SrV2O6 (space group P-1), (011) surface by ML-r2SCAN+U -> ionization potential (IP) 7.92 eV
Ca₁₂Ag₂Ge₆Sb₃Au(111) surface (space group Pmna) by ML-r2SCAN+rVV10 -> ionization potential (IP) 3.13 eV
In₄HgSb₄Te(112̄0) surface (space group R3m) by ML-r2SCAN+rVV10 -> ionization potential (IP) 4.85 eV
RbLa₂TaO₆ (rubidium lanthanum tantalum oxide) (space group P2₁/c), (101̄)-oriented surface by ML-DFT (r2SCAN) -> ionization potential (IP) 4.65 eV
MnSi₂Ru₂Se₈(110) surface (space group I4̄m2) by ML-DFT (r2SCAN) -> ionization potential (IP) 5.32 eV
MnO₂ (manganese oxide) (space group Pna2₁), (110)-oriented surface by ML-DFT (r2SCAN) -> ionization potential (IP) 7.30 eV
CsTaIr₂O₆ (cesium tantalum iridium oxide) (space group P3̄m1), (112̄0)-oriented surface by ML-DFT (r2SCAN) -> ionization potential (IP) 4.29 eV
Mg₂YCa₂LiS₆(101) surface (space group C2/m) by ML-r2SCAN+rVV10 -> ionization potential (IP) 5.38 eV
Mg8Zn4Te3Se9 (space group Cmc21), (110) surface by ML-r2SCAN+rVV10 -> ionization potential (IP) 6.15 eV
CaGeTeSe(010) surface (space group Cm) by ML-r2SCAN+rVV10 -> ionization potential (IP) 4.66 eV
Cs3ScNb2O8 (space group P-3m1), (0001) surface by ML-DFT (r2SCAN) -> ionization potential (IP) 5.77 eV
C₂S₄O₆F₄(120) surface (space group P2₁/c) by ML-r2SCAN+rVV10 -> ionization potential (IP) 7.63 eV
Mg₈Ta₃NbN₁₂ (magnesium tantalum niobium nitride) (space group P1), (11̄0)-oriented surface by ML-DFT (r2SCAN) -> ionization potential (IP) 4.40 eV
Li₂Sr₂Ba₅H₈Br₄Cl₄(112) surface (space group I4mm) by ML-DFT (r2SCAN) -> ionization potential (IP) 5.11 eV
LiP4N7 (space group C2/c), (100) surface by ML-DFT (r2SCAN) -> ionization potential (IP) 6.31 eV
Zn₂BeO₃ (zinc beryllium oxide) (space group P2₁/c), (010)-oriented surface by ML-DFT (r2SCAN) -> ionization potential (IP) 6.20 eV
TiGe₂O₆(001) surface (space group C2) by ML-DFT (r2SCAN) -> ionization potential (IP) 8.68 eV
Cr₂CsAs₂O₃F₉(011̄8) surface (space group R32) by ML-r2SCAN+U -> ionization potential (IP) 6.40 eV
KBaAlO₃ (potassium barium aluminum oxide) (space group Cc), (133̄)-oriented surface by ML-DFT (r2SCAN) -> ionization potential (IP) 3.51 eV
Mg4CaO5 (space group C2/m), (31-2) surface by ML-r2SCAN+rVV10 -> ionization potential (IP) 4.85 eV
Rb₂TiMo₃O₁₂ (rubidium titanium molybdenum oxide) (space group C2), (021)-oriented surface by ML-DFT (r2SCAN) -> ionization potential (IP) 7.15 eV
YIn3O6 (space group Ia-3), (111) surface by ML-DFT (r2SCAN) -> ionization potential (IP) 6.18 eV
Ba₄SiBr₂F₁₀(100) surface (space group P1) by ML-r2SCAN+rVV10 -> ionization potential (IP) 6.36 eV
BeCN₂(001) surface (space group Pnma) by ML-DFT (r2SCAN) -> ionization potential (IP) 6.19 eV